# Machine-learning estimates for possibly hypothetical materials (not first-principles results)

CsBi2S6 (space group Fd-3m); ML-r²SCAN; small-sphere absorption in water over the 400–700 nm range: 4.61 μm²/μm³
BaSc2Pd3 (space group P4/mmm); ML-r²SCAN; small-sphere absorption in water over the 400–700 nm range: 27.8 μm²/μm³
BaAl₄Ni₆Ag₄N (space group P4mm, #99); ML-r²SCAN; small-sphere absorption in water over the 400–700 nm range: 22.4 μm²/μm³
BaMn₃Zn₂Cu₄₂Pd₄ (space group P4/mmm, #123); ML-r²SCAN; small-sphere absorption in water over the 400–700 nm range: 20.8 μm²/μm³